Rough figures, taken from calculations and perturbed at random

Q: What does approximate HSE06 give for the Al_Zr-F_O complex in HfZrO4 (Pc) (an ordered alloy)?
A: The ε(-1/-2) − E_V is 5.57 eV.

Task: estimate the approximate HSE06 result for Zn replacing a Ga atom paired with an As vacancy in zinc-blende GaAs.
Answer: +2/0 level, VBM-referenced 0.11 eV

Q: What does approximate HSE06 give for Ge on the Zr sublattice with the Nb-on-Zr substitution as its nearest neighbour in monoclinic ZrO2?
A: The (-1/-2) level measured from the valence band maximum is 3.79 eV.

Q: What does approximate HSE06 give for Ga on Al's site next to N on O's site in α-Al2O3 (R-3c)?
A: The ε(+1/0) above the valence band maximum is 1.65 eV.

Task: estimate the approximate HSE06 result for C occupying one O site and an interstitial Ga atom on neighbouring sites in β-Ga2O3 (remark: at or just beyond a band edge in HSE06).
Answer: +1/-1 charge-state transition energy above the VBM 4.51 eV

Task: estimate the approximate HSE06 result for the nearest-neighbour pair of one Cl atom in place of a host Se atom and Re on the W sublattice in bulk 2H-WSe2 (remark: at or just beyond a band edge in HSE06).
Answer: ε(0/-1) above the valence band maximum 1.55 eV

Task: estimate the approximate HSE06 result for Ga on Si's site next to Ti on Si's site in 4H-SiC.
Answer: 0/-1 thermodynamic level (from VBM) 0.48 eV

Task: estimate the approximate HSE06 result for the La_Hf-La_Hf pair in hafnon, HfSiO4.
Answer: E(-1/-2) − E_VBM 0.67 eV